Machine-learning estimates for real and hypothetical materials (not simulated directly):

According to ML-r2SCAN with HSE06's shift, amorphous Si44B43Ge13 oxide (remark: a learned potential made the glass; this method failed a lab check) has a predicted optical band gap (Tauc) of 6.6 eV. According to ML-r2SCAN+rVV10, InGaSb2(100) [P-4m2] [zincblende (110)] on top of CaAl4O7(100) [C2/c] (remark: this method failed a lab check) has a work of interfacial separation of 0.4 J m⁻². At the ML-r2SCAN level, ScYS3 (Pnma, No. 62) (at 300 K) shows an isotopically pure lattice thermal conductivity of 2.0 W/(m K). At the ML-PBE0 level, La2Ti4CaBa2O14 (I-42m, No. 121) shows a predicted band-gap energy of 4.4 eV. At the ML-r2SCAN+rVV10 on a learned potential's paths level, interstitial aluminum (Al_{i}) diffusion in ordered AlSb0.125As0.875 (F-43m, No. 216) (path: the easiest) shows an E_mig of 1.1 eV. According to ML-r2SCAN, Ac2Zn2Cu2S5O22 (Cm) has a hole mass of 11 mₑ. According to ML-r2SCAN, glassy Al22.6Si14.1Sr3.6O47.8N11.9 (remark: a learned potential made the glass) has a formation energy per atom of -2.7 eV per atom. According to ML-r2SCAN+rVV10, glassy In25.2Ga11Hf3.1O60.6 (remark: a learned potential made the glass) has a Young's modulus of 113 GPa. According to ML-PBEsol, a (001)-oriented PtPdNi4 surface (P4/mmm, No. 123) has a WF of 5.1 eV. At the ML-r2SCAN+rVV10 level, K3Ge2As3P6S22 (P21) shows a hole mass of 5 mₑ. At the ML-r2SCAN level, Ge3NiO (Cmcm, No. 63) shows an electrical resistivity at 300 K of 39 μΩ-cm. According to ML-RPBE, a (10-14)-oriented V15O16 surface (R-3m, No. 166) has a RPBE-calculated hydrogen adsorption energy ΔE_H* of -0.5 eV. According to ML-r2SCAN, InGdO3 (Pnma, No. 62) has a low-frequency dielectric constant of 27. At the ML model of a dielectric-dependent hybrid+SOC level, the interface of Ca0.5Pb0.5Hf0.5Ti0.5O3 with SrTiO3 on a (001) SrHfO3 substrate (remark: this method failed a lab check) shows a barrier height for holes going from the first layer to the second layer of 0.6 eV. According to ML-r2SCAN+rVV10, glassy Zn21Hf19.4O59.7 (remark: a learned potential made the glass) has a formation energy per atom of -2.8 eV per atom. At the ML-r2SCAN with HSE06 band edges level, N on Se's site in Nb2Pd3Se8 (Pbam) (remark: further charges may be stable) shows a (0/1-) acceptor level above the valence band of 0.4 eV. At the ML model of a dielectric-dependent hybrid+SOC level, β-Ga2O3/β-Al1.25In0.5Ga0.25O3 on β-Lu0.75In0.5Fe0.75O3(010) (remark: this method failed a lab check) shows a barrier height for holes going from the first layer to the second layer of 0.2 eV. At the ML-RPBE level, a (001)-oriented Ni22B7Ir2 surface (Pm, No. 6) shows a *OH adsorption energy ΔE from RPBE of -0.2 eV. According to ML-RPBE, a (001)-oriented Ti2ZrHf6N9 surface (I4/m, No. 87) has a RPBE-calculated hydrogen adsorption energy ΔE_H* of -0.3 eV. According to ML-r2SCAN, ZnYNaGeB2O8 (P-1, No. 2) has a predicted band-gap energy of 4.5 eV. According to ML-r2SCAN+rVV10 with HSE06 band edges, a Ni2Si(101) [Pnma]/GeO2(110) [P42/mnm] stack, fit 2 (remark: this method failed a lab check) has a ΦBn of 0.5 eV. According to ML-r2SCAN, the (001) surface of KAuC2 (P4/mmm) has a valence band maximum below the vacuum level of 3.3 eV. According to an ML model of a dielectric-dependent hybrid+SOC, the interface of β-(InxGa1−x)2O3 (x = 0.125) with β-Al0.25In0.25Ga1.5O3 on a (010) β-Al0.25Ga1.75O3 substrate (remark: this method failed a lab check) has a barrier height for electrons going from the first layer to the second layer of 0.2 eV. At the ML-r2SCAN level, La8SiO3S4 (R-3m, No. 166) shows a bulk elastic modulus of 87 GPa.